Rough figures, taken from calculations and perturbed at random

At the approximate HSE06 level, O on N's site next to Si on N's site in beta-Si3N4 (P63/m) shows a (0/2+) defect level above the top of the valence band of 2.9 eV.
At the approximate HSE06 level, Ga on Al's site next to Zn on Al's site in wurtzite AlN (P63mc) shows a (0/+) defect level above the top of the valence band of 0.83 eV.
At the approximate HSE06 level, the F–Si complex (F_i–Si_Hf) in monoclinic hafnia (remark: Si_Hf–F_i(+2) can rearrange into a lower defect; the host may rearrange around Si_Hf–F_i(0); Si_Hf–F_i can rearrange into a lower defect; the host may rearrange around Si_Hf–F_i(+2)) shows a (0/2+) defect level above the top of the valence band of 0.83 eV.
According to approximate HSE06, the F–Al complex (F_O–Al_Zr) in ordered Hf0.5Zr0.5O2 (Pc) (an ordered alloy) has a (0/+) defect level above the top of the valence band of 1.12 eV.
At the approximate HSE06 level, the vacancy–Ge complex (V_O–Ge_Al) in alpha-aluminum oxide (R-3c) (remark: Ge_Al–v_O can rearrange into a lower defect) shows a (0/+) defect level above the top of the valence band of 5.94 eV.